Machine-learning estimates (not first-principles results).

Calculations on BiSc2S4 (space group P4/nnc) (at 300 K) with ML-r2SCAN+rVV10 yield a median lifetime of the phonons responsible for heat conduction of 14.1 ps.
With ML-r2SCAN+U, we obtain for tetragonal SrMnSn2O6 (space group #105) (300 K) a median lifetime of the phonons responsible for heat conduction of 9.9 ps.
With ML-r²SCAN, we obtain for rhombohedral Ra7Pt(BO3)6 (space group #148) (300 K) a median lifetime of the phonons responsible for heat conduction of 11.5 ps.
Calculations on tetragonal GaAsS4 (space group #82) (300 K) with ML-r2SCAN+rVV10 yield a median lifetime of the phonons responsible for heat conduction of 15.3 ps.
Calculations on orthorhombic Be4SnPoO8 (space group #71) (300 K) with ML-r²SCAN yield a median lifetime of the phonons responsible for heat conduction of 20.0 ps.
Calculations on monoclinic Ba3Sr3Ge3S8O4 (space group #11) (300 K) with ML-r2SCAN+rVV10 yield a median lifetime of the phonons responsible for heat conduction of 7.5 ps.
With ML-r2SCAN+rVV10, we obtain for SbPSe4 (space group I-4) (at 300 K) a median lifetime of the phonons responsible for heat conduction of 7.6 ps.
With ML-r²SCAN, we obtain for monoclinic Mg3Ge3Bi2S2O10 (space group #8) (300 K) a median lifetime of the phonons responsible for heat conduction of 15.0 ps.
Calculations on trigonal Ra3MnTa2O9 (space group #164) (300 K) with ML-r2SCAN+U yield a median lifetime of the phonons responsible for heat conduction of 9.6 ps.
Calculations on monoclinic Ho(OH)2Br (space group #11) (300 K) with ML-r2SCAN+rVV10 yield a median lifetime of the phonons responsible for heat conduction of 8.5 ps.
With ML-r²SCAN, we obtain for orthorhombic Cu2CdGeTe4 (space group #31) (300 K) a median lifetime of the phonons responsible for heat conduction of 58 ps.
Calculations on monoclinic Hf2N2S (space group #5) (300 K) with ML-r²SCAN yield a median lifetime of the phonons responsible for heat conduction of 23.8 ps.
Calculations on monoclinic Sr2GaSnP (space group #11) (300 K) with ML-r2SCAN+rVV10 yield a median lifetime of the phonons responsible for heat conduction of 12.8 ps.
Calculations on orthorhombic WC(CH) (space group #62) (300 K) with ML-r2SCAN+U yield a median lifetime of the phonons responsible for heat conduction of 31.2 ps.
With ML-r2SCAN+U, we obtain for triclinic Ca2MnZrO6 (space group #1) (300 K) a median lifetime of the phonons responsible for heat conduction of 7.0 ps.
Calculations on tetragonal SrAu2S4 (space group #88) (300 K) with ML-r²SCAN yield a median lifetime of the phonons responsible for heat conduction of 50 ps.
With ML-r2SCAN+U, we obtain for LuCaO3 (space group P21/c) (at 300 K) a median lifetime of the phonons responsible for heat conduction of 9.9 ps.
With ML-r²SCAN, we obtain for cubic Mg8N4O (space group #216) (300 K) a median lifetime of the phonons responsible for heat conduction of 7.0 ps.
With ML-r2SCAN+U, we obtain for MnGaTaO6 (space group P42nm) (at 300 K) a median lifetime of the phonons responsible for heat conduction of 13.4 ps.
With ML-r²SCAN, we obtain for rhombohedral rubidium indium diselenide (space group #166) (300 K) a median lifetime of the phonons responsible for heat conduction of 4.6 ps.
Calculations on monoclinic Ho2SeSO6F2 (space group #3) (300 K) with ML-r²SCAN yield a median lifetime of the phonons responsible for heat conduction of 6.6 ps.
Calculations on tetragonal CdBeS2 (space group #122) (300 K) with ML-r²SCAN yield a median lifetime of the phonons responsible for heat conduction of 64 ps.
Calculations on PbGe2S6 (space group C2/c) (at 300 K) with ML-r²SCAN yield a median lifetime of the phonons responsible for heat conduction of 8.0 ps.
Calculations on trigonal Y6NiGe2S14 (space group #143) (300 K) with ML-r²SCAN yield a median lifetime of the phonons responsible for heat conduction of 10.1 ps.